Predictions of a model fitted to DFT (not calculations)

formula  symmetry  theory  formation energy [eV/atom]
CH3NH3C4H5O6  P1  ML-r2SCAN+rVV10  -0.69
SrV₂O₆  P3̄1m, #162  ML-r2SCAN meta-GGA  -2.74
RaPtAl₄  Cmcm, #63  ML-r2SCAN meta-GGA  -0.49
La3PtSn  P63/mmc  ML-r2SCAN meta-GGA  -0.92